crystal & symmetry & method & remark & result \\
\hline
AlB2LuO6 & R-3 & ML-HSE06 & - & static dielectric constant ε_0 10.3 \\
AcAgSe2 & P21/c & ML-r2SCANh & without LO-TO splitting & highest optical phonon frequency at Γ 179 1/cm \\